Calculated results with some random noise added

Calculations on Al migration by the interstitial mechanism in HfO2 (P21/c) (monoclinic, charge +3) with approximate DFT-HSE06 yield a migration barrier (within the (1 0 0) plane) of 2.58 eV.